Estimates from a network trained on simulations for possibly hypothetical materials:

Sc2Co3Ru [R3]
functional: ML-r2SCAN meta-GGA
magnetization: 0.599 T

Pb3ZnW2F9 (lead zinc tungsten fluoride) [C2]
functional: ML-r²SCAN+U
conduction-band density-of-states effective mass: 0.66 mₑ

BaGa2SnO6 (barium gallium tin oxide) [R-3]
functional: ML-r2SCAN meta-GGA
Poisson's ratio ν: 0.301

Ta3O6N [Cm]
functional: ML-r2SCAN meta-GGA
lattice vibrational free energy at 100 K: 69.1 meV per atom

As2O11Se2 [C2/c], T = 300 K
functional: ML-r2SCAN meta-GGA
thermal-conductivity-weighted median phonon group velocity: 2.66 km s⁻¹

InAs1−xSbx (x = 0.0625)/In0.5625Al0.3125Ga0.125As0.75Sb0.25 interface, (001) orientation, at the in-plane lattice constant of GaSb
functional: ML-HSE06 + spin-orbit coupling
predicted E_g(InAs0.9375Sb0.0625): 0.184 eV

Mo5Cr4Y2Ba3O20 [P-43n]
functional: ML-r²SCAN+U
magnetization: 0.009 T

V2LaNaO5F [Pmma]
functional: ML-r2SCAN meta-GGA
interband part of Im ε(ω) at a photon energy of 5 eV: 2.58

Cmcm Al2TiO5(010) on Fm-3m NiO(100)
functional: ML-r²SCAN+rVV10
interface dipole potential: 1.01 eV

Pt2NiIr [P4/mmm]
functional: ML-r2SCAN meta-GGA
interband part of Im ε(ω) at a photon energy of 1.25 eV: 55.7

CdSiAs2P2S6O7 [C2/c], at 300 K
functional: ML-r2SCAN meta-GGA
κ_L at 100 nm grain size: 0.58 W/(m·K)

La5Mg9ZrVN14 [P21]
functional: ML-r2SCAN meta-GGA
predicted lowest direct bandgap including spin-orbit interaction: 2.12 eV

intermetallic SrAu3In [P63/mmc]
functional: ML-r2SCAN meta-GGA
root-mean-square Fermi velocity: 7.32 ×10⁵ m/s

W3RhP3 (tungsten rhodium phosphide) [Cmcm]
functional: ML-r2SCAN meta-GGA
spectral width of the hyperbolic regime: 0.000 eV

intermetallic ScMoRh6 [P4/mmm]
functional: ML-r2SCAN meta-GGA
interband part of Im ε(ω) at a photon energy of 0.75 eV: 52

a-Si0.5Sr0.39Ba0.11O1.5
functional: ML-r²SCAN with HSE06's shift
remark: a learned potential made the glass; this method failed a lab check
optical constant n at 633 nm: 1.652

CaI2 (0001) [P-3m1] with a MoP (10-11) [P-6m2] overlayer
functional: ML-r²SCAN+rVV10
interface dipole potential: 0.83 eV

Ta3Fe14Ni28W3 [R-3m]
functional: ML-r2SCAN meta-GGA
C12: 152 GPa

RbBaYB2O6 [R3m]
functional: ML-r²SCAN shifted to the HSE06 gap
long-wavelength refractive-index anisotropy: 0.058

CBi [P21]
functional: ML-r2SCAN meta-GGA
interband part of Im ε(ω) at a photon energy of 1.25 eV: 10.8

Tm4AlN3 (thulium aluminum nitride) [P63/mmc]
functional: ML-r2SCAN meta-GGA
ρ × λ (best axis): 16.6 ×10⁻¹⁶ Ω m²

Sc2SrTe3PSe4 [P63/mmc]
functional: ML-r²SCAN+rVV10
transverse wave speed c_T: 1.68 km s⁻¹

CoRuAlSi (cobalt ruthenium aluminum silicide) [P21]
functional: ML-r2SCAN meta-GGA
spectral width of the hyperbolic regime: 0.000 eV

SrZn2 [P6/mmm]
functional: ML-r2SCAN meta-GGA
real part ε_1 of the complex permittivity for 633 nm light: -12.7